Estimated by a model fitted to DFT

| Compound | Method | Remark | Result |
|---|---|---|---|
| rhombohedral Ca2AsI(0001) grown on monoclinic As2S3(010) | ML-estimated r²SCAN+rVV10 | - | work per unit area to separate the interface into two free surfaces 0.2 J/m² |
| orthorhombic CaAg(010) grown on hexagonal SrIn2P2(10-10) | ML-estimated r²SCAN+rVV10 | this method failed a lab check: work of separation | work per unit area to separate the interface into two free surfaces 1 J/m² |
| P-3m1 PtTe2(0001) on Pm-3m CoGa(110) | ML-estimated r²SCAN+rVV10 | - | work per unit area to separate the interface into two free surfaces 1.1 J/m² |
| Cd(0001)/Zr-terminated SrZrO3(010) | ML-estimated r²SCAN+rVV10 | this method failed a lab check: a work of adhesion's change between two substrates | reversible work per unit area to separate the interface into two free surfaces 0.7 J/m² |
| Fddd TiGe2(001) on P213 CoSi(110) | ML-estimated r²SCAN+rVV10 | - | work per unit area to separate the interface into two free surfaces 2.5 J/m² |
| hexagonal Mg(0001) grown on rhombohedral double perovskite Ba2BiSbO6(0001) | ML-estimated r²SCAN+rVV10 | this method failed a lab check: work of separation | work per unit area to separate the interface into two free surfaces 1.2 J/m² |
| tetragonal MoSi2(001) grown on monoclinic Nb6C5(11-1) | ML-estimated r²SCAN+rVV10 | - | work per unit area to separate the interface into two free surfaces 3.2 J/m² |
| tetragonal TaMoN(001) grown on monoclinic TaAs2(20-1) | ML-estimated r²SCAN+rVV10 | - | work per unit area to separate the interface into two free surfaces 1.6 J/m² |